Estimated by a model fitted to DFT

InP, antimony–yttrium complex (Sb$_{In}$–Y$_{In}$) | estimated HSE | association energy (neutral pair from neutral constituents, isolated defects minus complex) 0.05 eV